Task: estimate the ML-r²SCAN+rVV10 result for amorphous 92WO3-8GeO2 (mol%) (remark: a learned potential made the glass).
Answer: Young's modulus 39 GPa

Q: What does ML-r²SCAN+rVV10 give for amorphous 64Al2O3-24Bi2O3-12B2O3 (mol%) (remark: a learned potential made the glass)?
A: The Young's modulus is 96 GPa.

Task: estimate the ML-r²SCAN+rVV10 result for a-Si52C19N18H11 (2.433 g/cm3) (remark: a learned potential made the glass).
Answer: Young's modulus 161 GPa

Q: What does ML-r²SCAN+rVV10 give for a-Al39Hf8Te53 (remark: a learned potential made the glass)?
A: The Young's modulus is 37 GPa.

Q: What does ML-r²SCAN+rVV10 give for amorphous Si75Co25 oxide (remark: a learned potential made the glass)?
A: The Young's modulus is 63 GPa.

Q: What does ML-r²SCAN give for Mo53Hf47 metallic glass (remark: a learned potential made the glass; the modulus is about 15% above a fully relaxed glass's)?
A: The Young's modulus is 111 GPa.

Task: estimate the ML-r²SCAN+rVV10 result for Zn29Ta38Lu33 metallic glass (remark: a learned potential made the glass).
Answer: Young's modulus 85 GPa

Task: estimate the ML-r²SCAN+rVV10 result for amorphous 86.4HfO2-11.4Y2O3-2.3Sc2O3 (mol%) (remark: a learned potential made the glass).
Answer: Young's modulus 142 GPa